Estimates, from a fitted model

# ML-estimated resistivity ρ [μΩ·cm]; ML-estimated ΔH_f [eV/atom]; ML-estimated volume per atom [Å³]; ML-estimated highest phonon frequency [cm⁻¹]
Tb6FeS2 | 191, -1.0, 24.1, 239
TbNi9Si4 | 75, -0.58, 12.34, 418
SiPtPd2 | 46.0, -0.64, 13.99, 333
AlIn | 6.1, 0.02, 21.5, 215
Pt3O | 52, -0.11, 13.77, 420
Ce(ZnGe)2 | 72, -0.51, 19.64, 243
ScCo0.97Fe0.03Ge | 147, -0.75, 15.52, 308
Yb3Al | 60, -0.25, 31.4, 180
Nd0.5Yb0.5 | 54, -0.05, 37.6, 106
zirconium monogermanide | 74, -0.9, 18.64, 265
LuAgBi | 60, -0.51, 24.7, 148
CoBi | 56, 0.10, 18.64, 235
Mo3P3Ru2 | 116, -0.58, 13.66, 453
CoNi2Se4 | 186, -0.35, 16.71, 269
Tb6Cd7 | 51, -0.41, 25.8, 127
AgTe4Ni | 83, -0.15, 24.8, 198